Estimates, from a fitted model

Columns: ML-estimated bandgap [electron volts]; ML-estimated ΔH_f [eV/at.]; ML-estimated thermal conductivity [W/(m K)]; ML-estimated Debye characteristic temperature [K]
Na<sub>2</sub>Hg<sub>2</sub>S<sub>3</sub>: 2.4, -0.70, 0.72, 160
CdS<sub>0.18</sub>Te<sub>0.82</sub>: 1.4, -0.54, 1.81, 160
Ca<sub>3</sub>AlP<sub>3</sub>: 1.8, -1.23, 2.54, 400
Ni2Ge3S3: 0.58, -0.37, 4.32, 370
Pr<sub>1.98</sub>Nd<sub>0.02</sub>O<sub>3</sub>: 4.0, -3.75, 2.71, 340
C7H7N0.25Cl0.75O3: 2.9, -0.31, 2.42, 300
Zn<sub>0.99</sub>Mo<sub>0.01</sub>S: 3.6, -1.05, 16.0, 340
SrAg<sub>3</sub>Sn<sub>2</sub>Se<sub>6</sub>: 1.2, -0.60, 0.308, 170
Cs<sub>2</sub>DyGa<sub>3</sub>SiO<sub>9</sub>: 5.1, -2.68, 1.83, 350
W<sub>2</sub>NO<sub>6</sub>: 2.7, -1.73, 3.42, 300
Sr<sub>1.93</sub>Ca<sub>0.07</sub>NiWO<sub>6</sub>: 3.2, -2.63, 2.88, 420
pyrochlore Lu<sub>2</sub>Os<sub>2</sub>O<sub>7</sub>: 0.39, -2.37, 3.40, 390
TbAs<sub>0.5</sub>N<sub>0.5</sub>S: 1.6, -1.76, 2.37, 300
SrSc2(P2O7)2: 6.2, -3.08, 3.11, 520
AgGeLaS<sub>4</sub>: 2.8, -1.17, 0.81, 250
TbSiTe<sub>3</sub>: 1.1, -0.89, 1.09, 170
La<sub>0.9</sub>Ce<sub>0.1</sub>RhO<sub>3</sub>: 1.3, -2.47, 3.71, 400
TaLi0.05Ir0.95Sn: 1.6, -0.52, 6.7, 280
AgInSnS<sub>3</sub>Se: 1.7, -0.52, 0.75, 200
Rb<sub>2</sub>RuO<sub>3</sub>: 0.78, -1.48, 1.72, 230
YbO<sub>6</sub>: 2.2, -1.15, 1.99, 240
CaNaF<sub>3</sub>: 10.8, -3.72, 3.66, 460
SnH10S3Br4O2: 3.2, -0.64, 0.92, 180
K0.016Zn0.984O [R-3m]: 3.4, -1.81, 18.8, 420
Cs2Ba2Hf2Pd3F20: 3.1, -3.17, 1.13, 230
GdP2H9O11: 7.0, -1.87, 1.83, 380
Na<sub>6</sub>HgTe<sub>4</sub>: 1.8, -0.88, 0.79, 160
Rb<sub>2</sub>RhC<sub>2</sub>: 2.1, 0.01, 2.59, 200
Ba<sub>3</sub>YC<sub>6</sub>N<sub>11</sub>: 4.1, -0.72, 2.78, 320
Zr<sub>3</sub>TeSe<sub>9</sub>: 1.0, -1.17, 2.01, 210
Rb<sub>3</sub>Cd<sub>3</sub>AgF<sub>10</sub>: 5.1, -2.50, 1.47, 270
KTe<sub>0.94</sub>S<sub>0.06</sub>: 1.3, -0.96, 0.70, 150